# ML estimates

* intermetallic V2TaGa (F-43m, cubic): ML-r2SCAN, quasi-harmonic to first order mean linear thermal expansion at 300 K by r2SCAN 8.0 10⁻⁶/K
* rubidium yttrium plutonium oxide Rb3Y3PuO8 (R-3m, rhombohedral): ML-r2SCAN, quasi-harmonic to first order mean linear thermal expansion at 300 K by r2SCAN 11.6 10⁻⁶/K
* intermetallic Cu3Sn (Pmmn, orthorhombic): ML-r2SCAN, quasi-harmonic to first order mean linear thermal expansion at 300 K by r2SCAN 19.6 10⁻⁶/K
* barium praseodymium zinc oxide BaPr2ZnO5 (I4/mcm, tetragonal): ML-DFT-r2SCAN mean linear thermal expansion at 300 K 12.7 ppm/K
* intermetallic Au2Zn3 (Cmcm, orthorhombic): ML-DFT-r2SCAN mean linear thermal expansion at 300 K 20.2 ppm/K
* Al6AuMg9Ni17Sc3 (P1, triclinic): ML-r2SCAN, quasi-harmonic to first order mean linear thermal expansion at 300 K by r2SCAN 13.3 10⁻⁶/K
* lanthanum manganese oxide La3MnO7 (Cmc21, orthorhombic): ML-DFT-r2SCAN mean linear thermal expansion at 300 K 8.0 ppm/K
* iron cobalt germanide Fe5CoGe2 (Pn-3m, cubic): ML-DFT-r2SCAN mean linear thermal expansion at 300 K 14.0 ppm/K
* zirconium chromium silicide Zr5Cr12Si12 (C2/m, monoclinic): ML-DFT-r2SCAN mean linear thermal expansion at 300 K 9.4 ppm/K
* Ti2BeSrTe (P4mm): ML-r2SCAN+rVV10, quasi-harmonic to first order mean linear thermal expansion at 300 K by r2SCAN 11.2 10⁻⁶/K
* Ca3GeO5 (R3m, rhombohedral): ML-DFT-r2SCAN mean linear thermal expansion at 300 K 9.5 ppm/K
* Co4Ni7Cu (P-3m1): ML-r2SCAN, quasi-harmonic to first order mean linear thermal expansion at 300 K by r2SCAN 11.8 10⁻⁶/K
* vanadium tungsten carbide V5W2C3 (R-3m, rhombohedral): ML-DFT-r2SCAN mean linear thermal expansion at 300 K 5.5 ppm/K
* Ca3Zr3Ta2O6 (Pmm2): ML-DFT-r2SCAN mean linear thermal expansion at 300 K 7.7 ppm/K
* intermetallic Tb6HfZr2V3 (P6/mmm, hexagonal): ML-r2SCAN, quasi-harmonic to first order mean linear thermal expansion at 300 K by r2SCAN 9.5 10⁻⁶/K
* B11C2LiSi3 (Cmce, orthorhombic): ML-r2SCAN+rVV10, quasi-harmonic to first order mean linear thermal expansion at 300 K by r2SCAN 4.3 10⁻⁶/K
* intermetallic RhIr2 (Immm, orthorhombic): ML-r2SCAN, quasi-harmonic to first order mean linear thermal expansion at 300 K by r2SCAN 7.0 10⁻⁶/K
* Co2Ge (P63/mmc): ML-DFT-r2SCAN mean linear thermal expansion at 300 K 15.7 ppm/K
* Ge2PSbSe5 (P4212, tetragonal): ML-r2SCAN+rVV10 mean linear thermal expansion at 300 K 13.6 ppm/K
* intermetallic Ca10La15Ag6Sn9 (P63/mcm, hexagonal): ML-r2SCAN, quasi-harmonic to first order mean linear thermal expansion at 300 K by r2SCAN 13.3 10⁻⁶/K
* La3Fe2Si7 (Cmmm): ML-r2SCAN, quasi-harmonic to first order mean linear thermal expansion at 300 K by r2SCAN 11.6 10⁻⁶/K
* iridium osmium carbide Ir4Os2C (I41md, tetragonal): ML-r2SCAN, quasi-harmonic to first order mean linear thermal expansion at 300 K by r2SCAN 5.7 10⁻⁶/K
* calcium strontium ruthenium chloride Ca2SrRuCl6 (P-1, triclinic): ML-r2SCAN+rVV10, quasi-harmonic to first order mean linear thermal expansion at 300 K by r2SCAN 18.9 10⁻⁶/K
* yttrium aluminum silicide Y4Al3Si (Imm2, orthorhombic): ML-r2SCAN, quasi-harmonic to first order mean linear thermal expansion at 300 K by r2SCAN 10.4 10⁻⁶/K